Neural-network predictions (not calculations)

With an ML model of the study of adsorption in HSE06+D4 (starting from r2SCAN's structures), we obtain for the (11-20) AlSiCN surface (P3m1) a ΔE_ads of H (HSE06-D4) of -0.71 eV.